Surrogate-model predictions

At the ML-r²SCAN+rVV10 level, K2PdCl4(111) covered by Ni2B(101) (remark: this method failed a lab check: work of separation) shows a work of separation (WoS) of 1.2 J/m^2.
According to ML-r²SCAN+rVV10, Cu(111) covered by NbB2(0001) has a work of separation (WoS) of 4.25 J/m^2.
At the ML-r²SCAN+rVV10 level, YPd3(111) covered by PdCoO2(0001) shows a work of separation (WoS) of 4.17 J/m^2.
According to ML-r²SCAN+rVV10, Au(111) covered by BaNb7O9(001) has a work of separation (WoS) of 1.36 J/m^2.
According to ML-r²SCAN+rVV10, Ti5Si3(10-10) covered by TbMg(110) has a work of separation (WoS) of 2.77 J/m^2.
At the ML-r²SCAN+rVV10 level, ScVO4(100) covered by NaTmS2(0001) shows a work of separation (WoS) of 0.44 J/m^2.
According to ML-r²SCAN+rVV10, MoO3(100) covered by PrMg(110) (remark: this method failed a lab check: work of separation) has a work of separation (WoS) of 4.08 J/m^2.
At the ML-r²SCAN+rVV10 level, TlBiTe2(0001) covered by ZrTe5(010) (remark: this method failed a lab check: work of separation) shows a work of separation (WoS) of 0.27 J/m^2.
According to ML-r²SCAN+rVV10, BaZnOS(011) covered by Pr2O2S(0001) has a work of separation (WoS) of 0.76 J/m^2.
At the ML-r²SCAN+rVV10 level, KF(100) covered by NbRuSb(100) shows a work of separation (WoS) of 0.49 J/m^2.
At the ML-r²SCAN+rVV10 level, Ir3Ge7(100) covered by Ni3Sn4(001) shows a work of separation (WoS) of 2.05 J/m^2.
According to ML-r²SCAN+rVV10, Co2MnSi(110) covered by NbIr3(111) has a work of separation (WoS) of 4.76 J/m^2.